Estimated by a model fitted to DFT

Within ML-r2SCAN+rVV10, cubic RuAl (110) grown on orthorhombic ScGe2 (021) is found to have a work of separation of 3.24 J/m².
cubic SrTiO3 (110) grown on orthorhombic InGaN2 (100) [wurtzite (11-20)] was studied in ML-r2SCAN+rVV10, where its work of separation equals 1.63 J/m².
Within ML-r2SCAN+rVV10, cubic YPd3 (100) grown on tetragonal Mo3B2 (201) is found to have a work of separation of 3.67 J/m².
β-Mo2N (101) grown on orthorhombic YGe3 (010) was studied in ML-r2SCAN+rVV10, where its work of separation equals 3.99 J/m².
Within ML-r2SCAN+rVV10, P-3m1 TiTe2(0001) on P6222 NbSi2(0001) is found to have a work of separation of 0.99 J/m².
B2 ErMg (110) grown on orthorhombic NiSi (001) was studied in ML-r2SCAN+rVV10, where its work of separation equals 3.23 J/m².
Within ML-r2SCAN+rVV10, β′-NbRu (101) grown on β-WP2 (010) is found to have a work of separation of 3.18 J/m².
hexagonal Co (10-11) grown on anti-Ruddlesden-Popper Ca4P2O (001) was studied in ML-r2SCAN+rVV10 (remark: this method failed a lab check: work of separation), where its work of separation equals 1.77 J/m².